Surrogate-model predictions

{"compound": "monoclinic HfO2", "system": "1NN complex of Na occupying one Hf site with C at a site normally held by O", "method": "surrogate HSE06", "remark": "shallow levels aren't counted", "location of ε(+5/+3) above the valence band edge [eV]": 1.18}
{"compound": "4H-SiC", "system": "complex of a substitutional vanadium impurity at the carbon site and a chromium interstitial", "method": "estimated HSE06", "pairing energy (positive if bound) for neutral pair from neutral constituents [eV]": 1.49}